formula & symmetry & case & theory & E$_{surf}$ [J/m²] \\
\hline
monoclinic TiNb$_{2}$C$_{3}$ & C2/c & (131) facet & ML-r2SCAN & 1.62 \\
monoclinic Ba$_{4}$RhAu & P2$_{1}$/c & (11$\bar{3}$) facet & ML-r2SCAN & 0.37 \\